ordered Hf0.875Ti0.125O2 (P1, no. 1), V_O migration, ion charge: -2, path: the easiest by ML-r²SCAN on a learned potential's paths → migration barrier 0.7 eV
O4Zn2Zr (R-3, no. 148), V_Zn migration, ion charge: 2, path: the easiest by ML-HSE06 on a learned potential's paths → migration barrier 0.7 eV
Al7Fe2 (Pbam, no. 55), V_Al migration, path: the easiest by ML-r²SCAN on a learned potential's paths → migration barrier 0.4 eV
SSc2Te2 (R-3m, no. 166), V_S migration, ion charge: -2, path: the easiest by ML-r²SCAN+rVV10 on a learned potential's paths → migration barrier 2.0 eV
C14H14AuN5O3 (P2/c), Au migration by the vacancy mechanism, charge: 1, path: the easiest by ML-r²SCAN+rVV10 on a learned potential's paths → migration barrier 1.7 eV
Hf3K3O25V7 (C2/c, no. 15), v_K migration, ion charge: 1, path: the easiest by ML-r²SCAN on a learned potential's paths → migration barrier 1.1 eV
B2GeMg2Ru5 (P4/mbm, no. 127), V_B migration, path: the easiest by ML-r²SCAN on a learned potential's paths → migration barrier 2.5 eV
BaS5U2 (P21/c, no. 14), V_S migration, path: the easiest by ML-r²SCAN+rVV10 on a learned potential's paths → migration barrier 0.7 eV
O6PbRaTe (Cmm2, no. 35), Ra_i migration, ion charge: 2, path: the easiest by ML-HSE06 on a learned potential's paths → migration barrier 0.7 eV
O6ScY3 (R-3m, no. 166), Sc_i migration, ion charge: 3, path: the easiest by ML-HSE06 on a learned potential's paths → migration barrier 1.7 eV
Co2GdInO4 (Pmma, no. 51), Co_i migration, ion charge: 1, path: the easiest by ML-HSE06 on a learned potential's paths → migration barrier 0.7 eV
AsInPd5 (P4/mmm, no. 123), As_i migration, path: the easiest by ML-r²SCAN on a learned potential's paths → migration barrier 1.4 eV
Ge3In5O (P63/mcm, no. 193), O_i migration, path: the easiest by ML-r²SCAN on a learned potential's paths → migration barrier 0.6 eV
nickel chromate (Cmcm, no. 63), V_Cr migration, ion charge: 2, path: the easiest by ML-HSE06 on a learned potential's paths → migration barrier 2.2 eV
Au7Ce15Cu5Sn6 (R3, no. 146), Ce_i migration, path: the easiest by ML-r²SCAN on a learned potential's paths → migration barrier 1.0 eV
AsTa3 (P42/n, no. 86), Ta_i migration, path: the easiest by ML-r²SCAN on a learned potential's paths → migration barrier 0.6 eV